Formula  Symmetry  System  Functional  Remark  Result
hexagonal NbAu2(10-10)/tetragonal germanium dioxide (110)  -  -  ML-r2SCAN+rVV10 with HSE06 band edges  this method failed a lab check  ΦBn 0.22 eV
interface of Hg0.5625Cd0.4375S with indium phosphide, pseudomorphic on Hg0.6875Zn0.3125Se(001)  -  -  ML-HSE06 + spin-orbit coupling  this method failed a lab check  valence band lineup (Hg0.5625Cd0.4375S measured from InP) -0.39 eV
Cs2HfTeI4F6  Fm-3m  -  ML-r2SCAN+rVV10  -  modulus of elasticity in shear 7.0 GPa
Be3MgSe4  I-42m, no. 121  -  ML-HSE06  -  estimated electronic band gap 3.69 eV
Sc0.41Hf0.38Al0.21O1.048N0.428 glass  -  -  ML-r2SCAN+rVV10  a learned potential made the glass  density ρ 6.30 g/cm3
amorphous SiTiON (34.7 at.% Si, 1.4 at.% Ti, 47.3 at.% O and 16.6 at.% N)  -  -  ML-HSE06  a learned potential made the glass  estimated band gap Eg including band-tail states 3.52 eV
monolayer WSSe (S side down) on Ag(111)  -  -  ML-r2SCAN+rVV10 with HSE06 band edges  this method failed a lab check  ΦBn 0.33 eV
Ba3Ni4Ga4  I-43m  -  ML-r2SCAN  -  estimated electronic band gap 0.00 eV
BaI4O17Ti3  P-1, no. 2  -  ML-HSE06 with spin-orbit coupling where it matters, over all directions  -  CBM effective mass 2.59 mₑ
amorphous LaSrMgON (37.7 at.% La, 2.1 at.% Sr, 1.7 at.% Mg, 55 at.% O and 3.5 at.% N)  -  -  ML-r2SCAN  a learned potential made the glass  dielectric constant κ (static) 26.1
AlAu3N4(310) surface  Pm-3m, no. 221  -  ML-r2SCAN  -  surface formation energy 0.51 J/m²
LuScSe3 in bilayer form  -  -  ML-r2SCAN+rVV10  this method failed a lab check  interlayer separation energy 0.296 J/m²
(ZnO)0.87(Ga2O3)0.065(SnO2)0.043(In2O3)0.022 glass  -  -  ML-r2SCAN+rVV10  a learned potential made the glass  ΔE_form -1.63 eV/atom
ZrTi2Cr3  R3m  (20-25) surface  ML-r2SCAN  -  surface formation energy 1.97 J/m²
interface of Si0.78125Ge0.21875 with Si0.90625Sn0.09375, pseudomorphic on Si0.75Ge0.25(001)  -  -  ML-HSE06 + spin-orbit coupling  this method failed a lab check  valence band lineup (Si0.78125Ge0.21875 measured from Si0.90625Sn0.09375) -0.14 eV
Cl6Cs2Pu  Fm-3m, no. 225  -  ML-HSE06  -  estimated electronic band gap 2.89 eV